ML-r2SCAN predicts that Mo1 Pd1 Y2 (No. 225) has an interband imaginary permittivity ε″ at 1.25 eV of 30.
ML-r2SCAN predicts that LiZrGaIr2 (P-3m1) has an interband imaginary permittivity ε″ at 1.25 eV of 21.
ML-r2SCAN predicts that Li10CaCu5As7Au8 (Cm) has an interband imaginary permittivity ε″ at 1.25 eV of 12.
ML-r2SCAN predicts that Bi3 S2 Sc1 Se4 Y2 (No. 166) has an interband imaginary permittivity ε″ at 1.25 eV of 2.2.